Within ML-DFT (r2SCAN), LaRhAg [P-62m, No. 189] is found to have a highest plasma frequency of 3.28 eV.
LaHoRh [P4/nmm] was studied in ML-DFT (r2SCAN), where its highest plasma frequency equals 4.33 eV.